# ML estimates (not first-principles results)

Cs2PaF7 (C2/c) by ML-r²SCAN -> total (electronic + ionic) dielectric constant 10
ordered Ga0.75In0.25P (Pmn2_1) by ML-HSEsol -> total (electronic + ionic) dielectric constant 11
Fe4SeS3O4 (Cmc2_1) by ML-r2SCAN+U and HSE06 -> total (electronic + ionic) dielectric constant 11
Pb2Sr(BO3)2 (C2/m) by ML-r²SCAN -> total (electronic + ionic) dielectric constant 19
YGeWO6 (P42nm) by ML-r2SCAN+U and HSE06 -> total (electronic + ionic) dielectric constant 25
BaRa3Ge4O12 (Cmcm) by ML-r²SCAN -> total (electronic + ionic) dielectric constant 12
CaZnW2N4 (P-3m1) by ML-r²SCAN -> total (electronic + ionic) dielectric constant 23
BeZnSi2N4 (I-4) by ML-r2SCANh -> total (electronic + ionic) dielectric constant 9
Na3Sr3AlSb4 (P6_3mc) by ML-r2SCAN and r2SCAN+rVV10 -> total (electronic + ionic) dielectric constant 14
Li2CaLuMgGaN4 (P2_1/m) by ML-r²SCAN -> total (electronic + ionic) dielectric constant 20
Ni2SiS4 (R-3m) by ML-r2SCAN and r2SCAN+rVV10 -> total (electronic + ionic) dielectric constant 14
Tl2CBr2 (R-3m) by ML-r2SCAN and r2SCAN+rVV10 -> total (electronic + ionic) dielectric constant 20
TmCuTe2 (R-3m) by ML-r²SCAN -> total (electronic + ionic) dielectric constant 15
BiAl2O4 (P4/nnc) by ML-r²SCAN -> total (electronic + ionic) dielectric constant 14
CuMgOF2 (P2/m) by ML-r2SCAN and HSE06 -> total (electronic + ionic) dielectric constant 7
Ba2SnO2S2 (I4/mmm) by ML-r2SCAN and r2SCAN+rVV10 -> total (electronic + ionic) dielectric constant 16